Surrogate-model predictions for materials that may not exist

Q: What does ML-r2SCAN meta-GGA give for Be2La2Ge2N (No. 12)?
A: The shear modulus is 55 GPa.

Task: estimate the ML-r2SCAN meta-GGA result for TmIr5As (P4/mmm).
Answer: shear modulus 111 GPa

Q: What does ML-r2SCAN meta-GGA give for NiGe4 (I4/mmm)?
A: The shear modulus is 43 GPa.

Q: What does ML-r2SCAN meta-GGA give for the yttrium niobium oxide YNb3O6 (No. 182)?
A: The shear modulus is 105 GPa.

Task: estimate the ML-r2SCAN+rVV10 result for Ba4YInSbP3 (Pnma).
Answer: shear modulus 19 GPa

Q: What does ML-GGA-PBEsol give for MnSiO5 (No. 1)?
A: The shear modulus is 28 GPa.

Q: What does ML-r2SCAN+rVV10 give for Si18H28Br2 (P-1)?
A: The shear modulus is 5 GPa.

Task: estimate the ML-r2SCAN meta-GGA result for Zr2Ni6Zn (C2/m).
Answer: shear modulus 71 GPa

Task: estimate the ML-r2SCAN+U+rVV10 result for the vanadium niobium oxide VNbO5 (No. 4).
Answer: shear modulus 40 GPa

Q: What does ML-r2SCAN+rVV10 give for Nb2AsCl (R-3m)?
A: The shear modulus is 32 GPa.

Q: What does ML-r2SCAN meta-GGA give for H4CaZr15N20 (No. 1)?
A: The shear modulus is 97 GPa.

Q: What does ML-r2SCAN meta-GGA give for intermetallic La7YGa12 (No. 71)?
A: The shear modulus is 41 GPa.

Q: What does ML-r2SCAN meta-GGA give for the manganese copper arsenide MnCu3As2 (No. 51)?
A: The shear modulus is 31 GPa.

Q: What does ML-r2SCAN meta-GGA give for the lithium yttrium fluoride LiYF6 (No. 37)?
A: The shear modulus is 22 GPa.

Q: What does ML-r2SCAN+rVV10 give for the niobium molybdenum gold selenide Nb2Mo6AuSe14 (No. 28)?
A: The shear modulus is 28 GPa.

Q: What does ML-r2SCAN meta-GGA give for SnPO4 (No. 5)?
A: The shear modulus is 30 GPa.

Q: What does ML-r2SCAN+U give for TaV3O20As4 (No. 75)?
A: The shear modulus is 43 GPa.

Task: estimate the ML-r2SCAN meta-GGA result for the zinc palladium gold fluoride Zn6Pd3Au3F4 (No. 166).
Answer: shear modulus 27 GPa

Q: What does ML-r2SCAN meta-GGA give for the manganese niobium bismuth antimonide MnNbBiSb (No. 216)?
A: The shear modulus is 32 GPa.

Task: estimate the ML-r2SCAN+rVV10 result for Y2TiO7 (No. 19).
Answer: shear modulus 53 GPa

Q: What does ML-r2SCAN meta-GGA give for SiGePt3Pb (No. 123)?
A: The shear modulus is 40 GPa.

Task: estimate the ML-r2SCAN+D4 result for HgCdAs4Br2Cl2 (No. 1).
Answer: shear modulus 8 GPa

Q: What does ML-r2SCAN meta-GGA give for AlSi24Sb8 (P-3m1)?
A: The shear modulus is 22 GPa.

Task: estimate the ML-r2SCAN meta-GGA result for Zn2SrGeSe2S2 (No. 5).
Answer: shear modulus 20 GPa